Estimates, from a fitted model

Columns: ML-estimated formation enthalpy [eV/at.]; ML-estimated bulk modulus B [GPa]
YCo2Cu: -0.20 110
SeTeO5: -0.94 37.0
In1.96Au0.04BP3O12: -2.40 62
Gd2In2FeS7: -1.36 64
NaBrF6: -1.42 15.7
MnCo2Sb: -0.16 162
monoclinic ZnI2(H2Se)2 (space group P21/c): -0.34 10.8
K4Sc6Pb6C2O27: -2.21 107
TeInCl: -0.80 21.2
CaSb: -1.03 42.0
Ba21In40: -0.50 32.6
NbAl0.97Cu1.03: -0.32 159
K5C3NO7: -1.75 28.5
Zn0.78Fe0.22S: -0.92 71
HoAgF4: -3.27 88
hexagonal Zr5Ga3 (space group P63/mcm): -0.58 109
ScBi2: -0.53 60
Fe2.6885Co0.1415O4: -1.68 201
orthorhombic CeS3 (space group Cmcm): -1.63 57
Mg(GaH4)2: 0.00 11.8
NaSrCl3O8: -0.86 28.3
Rb2GeBr4: -1.42 11.5
CeTi2S6: -1.66 55
monoclinic Cu1.96Ni0.04Mo3O8 (space group C2/c): -1.68 178